ML estimates for materials that may not exist:

Calculations on melt-quenched amorphous La21Sn4Sb8Se67 with ML-r2SCAN with HSE06's shift (remark: a learned potential made the glass; this method failed a lab check) yield a predicted optical band gap E_g from the Tauc plot of 1.71 eV.
With ML-DFT-r2SCAN, we obtain for MgNa2O12V4 (P4/nbm, no. 125) a hole mass of 5.7 m0.
Calculations on the interface of β-Al0.5In0.25Ga1.25O3 with β-Al1.5Ga0.5O3, strained to β-Al0.5In0.25Ga1.25O3 (010) with an ML model of a dielectric-dependent hybrid + spin-orbit coupling (remark: this method failed a lab check) yield a CBO (β-Al1.5Ga0.5O3 − β-Al0.5In0.25Ga1.25O3) of 1.21 eV.
Calculations on Br10Fe3Li2 (C2/c, no. 15) with ML-r2SCAN+rVV10 (remark: without LO-TO splitting) yield an ω_max(Γ) of 324 cm-1.
Calculations on Pd(111) on MgTiO3(10−14) (ilmenite structure) with ML-r2SCAN+rVV10 with HSE06 band edges yield a Schottky barrier height for electrons of 1.75 eV.
Calculations on the interface of LaScO3 with SrZr0.75Hf0.25O3, strained to Ca0.5Pb0.5HfO3 (001) with an ML model of a dielectric-dependent hybrid + spin-orbit coupling (remark: this method failed a lab check) yield a CBO (SrZr0.75Hf0.25O3 − LaScO3) of -0.75 eV.
With ML-DFT-r2SCAN, we obtain for the (10-11) surface of Li3Rh2Y3 (P-62m, no. 189) a surface energy of 0.94 J/m².
With ML-DFT-r2SCAN, we obtain for the (11-20) surface of BiFe3Y3 (P63/m, no. 176) a surface energy of 1.05 J/m².